All values below are estimates from a machine-learned model of what the named method would give, not calculations or measurements. Some random noise has been added.

The segregation energy (dopant energy at the best interface site minus that inside the semiconductor) that ML-r2SCAN assigns to an interstitial Mo atom at the interface that SiGe(001) forms with Re (hcp) (remark: an idealized interface) is -2.49 eV.
ML-r2SCAN predicts the interface segregation energy for an interstitial C atom where MoAl5 meets Ge(111) (remark: an idealized interface) to be -2.48 eV.
Method: ML-r2SCAN; property: work of adhesion (energy per area to part the interface into relaxed surfaces, leaving the impurity where the energy is lower); structure: Co(0001) in contact with fluorite-type ThO2(111) across an interface containing 1.1e15 B atoms per square centimetre (remark: not checked against measurements); value: about 1.5 J/m².
Turning to substitutional Se on the S site as a nearest neighbour of As at a site normally held by Zn in ZnS (F-43m) (remark: all defects neutral), the ML-HSE06 pairwise binding energy amounts to 0.9 eV.
The ML-r2SCAN result for the segregation energy of the Sb_Si substitutional defect at the Sn (white tin)/SiGe(110) interface (remark: an idealized interface) is -1.1 eV.
ML-HSE06 neutral-state binding energy for one La atom in place of a host Si atom and Te occupying one Si site side by side in silicon: 2.4 eV.
The predicted interstitial detachment energy (cost of moving the added interstitial far from the cluster, all species neutral) for Cr at an interstitial site trapped by the vacancy-centred Mg3V cluster in silicon, using ML-HSE06, is about 1.7 eV.
The binding energy (separated minus paired, all defects neutral) obtained with ML-HSE06 for one Ru atom adsorbed on the sheet and As substituting for S side by side in monolayer WS2 is about 2.61 eV.
As for Pt(111) on tetragonal zirconia-type HfO2(101) with 13.4 atoms/nm² of Cl where the two meet (remark: not checked against measurements), the film-substrate work of separation (including relaxation, with the impurity remaining on the surface where it is more stable) with ML-r2SCAN comes out at 0.22 J/m².
What does ML-r2SCAN give for the best-site segregation energy (interface minus semiconductor interior) of a single Al atom replacing Si at the interface between Os and Si(111) (remark: an idealized interface)? -1.60 eV.
The binding energy (neutral pair relative to its separate neutral parts, positive if bound) that ML-HSE06 assigns to a complex of an interstitial Au atom and one O atom in an interstitial position at nearest-neighbour separation in BAs (F-43m) is about 1.09 eV.
In the ML-r2SCAN+rVV10 description of Ag(111) on N-ended Ta2N(-12-11) (ε-Fe2N structure) with P impurities at 1.1e15 cm⁻² between them (remark: this method has passed no lab check, and failed one on pairs that react), the relaxed work of separation (impurity left on the energetically preferred surface) is 1.3 J/m².
The entry for Zn on a host lattice site at the buried interface of V2H (relaxed from COD 2300580)-covered Si(001) (remark: an idealized interface) records the ML-r2SCAN segregation energy (energy change on moving the dopant from inside the semiconductor to its most stable interface site) as about -2.0 eV.
Using ML-HSE06, we find that the neutral-pair binding energy (positive when the pair is more stable than its separate neutral parts) for Te on the O sublattice and the Sc_i defect on neighbouring sites in tetragonal SrTiO3 is 1.10 eV.
For reference, the ML-r2SCAN relaxed work of separation for an overlayer of Pd(001) on CdF2(111) (fluorite structure) with H at 2/3 monolayer coverage at the buried interface (remark: not checked against measurements) is 0.6 J/m².
The ML-r2SCAN number for the segregation energy (best interface site versus semiconductor bulk, negative values favour pile-up) of As at a site normally held by Si at the interface of Hf2Cu on Si(110) (remark: an idealized interface) is about -1.21 eV.
In this work, the pair binding energy (energy of the isolated neutral defects minus that of the neutral pair) for an interstitial H atom and substitutional La on the Si site in adjacent positions in the SiGe, ordered as zinc blende (the real alloy is random) lattice at the ML-HSE06 level is 2.4 eV.
